Values estimated by a neural network for known or invented materials (not simulated directly).

Calculations on Pt3Sn (111) on Li-terminated lithium aluminate (101) with ML-r2SCAN+rVV10 with HSE06 band edges yield a Schottky barrier height for electrons of 3.29 eV.
With ML-r2SCAN+rVV10 with HSE06 band edges, we obtain for iridium (001) on zinc metatitanate (0001) a Schottky barrier height for electrons of 2.30 eV.